Q: What does ML-r2SCAN give for v_Cu⁰ in monoclinic CuCrScEr₆S₁₄ [P2₁/m, No. 11] (μ_Cu at the Cu-rich limit)?
A: The energy of formation is 1.08 eV.

Q: What does ML-r2SCAN give for a neutral Ag vacancy in V3Ag4 [C2/m] (Ag-rich)?
A: The energy of formation is 0.97 eV.

Q: What does ML-r2SCAN give for v_N⁰ in cubic Ta₃Ni₁₃N₁₆ [Pm3̄m, No. 221] (μ_N at the N-rich limit)?
A: The energy of formation is -0.36 eV.

Task: estimate the ML-r2SCAN result for v_Ge⁰ in rhombohedral SnSr₂GeTe₄ [R3̄m, No. 166] (μ_Ge at the Ge-rich limit).
Answer: energy of formation 0.69 eV

Q: What does ML-r2SCAN give for v_La⁰ in orthorhombic CoLaGe₂ [Cmcm, No. 63] (μ_La at the La-rich limit)?
A: The energy of formation is 4.82 eV.

Task: estimate the ML-r2SCAN+rVV10 result for a neutral Se vacancy in In23TcAs7Te24Se [Cm] (Se-rich).
Answer: energy of formation 2.32 eV

Q: What does ML-r2SCAN give for v_N⁰ in monoclinic GaInSc₄NdN [C2, No. 5] (μ_N at the N-rich limit)?
A: The energy of formation is 4.62 eV.

Task: estimate the ML-r2SCAN result for v_La⁰ in rhombohedral Zn₁₅Pd₂La₂ [R3̄m, No. 166] (μ_La at the La-rich limit).
Answer: energy of formation 3.49 eV

Task: estimate the ML-r2SCAN+rVV10 result for a neutral K vacancy in K3Bi3SnS8 [R-3m] (K-rich).
Answer: energy of formation 3.68 eV

Q: What does ML-r2SCAN give for v_Au⁰ in trigonal Au [P3̄, No. 147] (μ_Au at the Au-rich limit)?
A: The energy of formation is 0.50 eV.

Q: What does ML-r2SCAN give for v_Li⁰ in hexagonal AlCu₃Li₂ [P6₃/mmc, No. 194] (μ_Li at the Li-rich limit)?
A: The energy of formation is 1.29 eV.

Q: What does ML-r2SCAN give for v_O⁰ in tetragonal Mo₃La₂O₁₂ [P4̄2₁m, No. 113] (μ_O at the O-rich limit)?
A: The energy of formation is 4.99 eV.

Q: What does ML-r2SCAN give for v_Hg⁰ in monoclinic HgInZn₂Se₂S₂ [P2₁/c, No. 14] (μ_Hg at the Hg-rich limit)?
A: The energy of formation is 0.45 eV.

Q: What does ML-HSE06+D3 give for a neutral S vacancy in RaNiS2 [Cmcm] (S-rich)?
A: The energy of formation is 2.53 eV.

Task: estimate the ML-r2SCAN result for v_O⁰ in CaFe2O4-type La₂BaO₄ (μ_O at the O-rich limit).
Answer: energy of formation 6.57 eV

Task: estimate the ML-r2SCAN result for v_C⁰ in orthorhombic CrLu₃C₄ [Immm, No. 71] (μ_C at the C-rich limit).
Answer: energy of formation 1.62 eV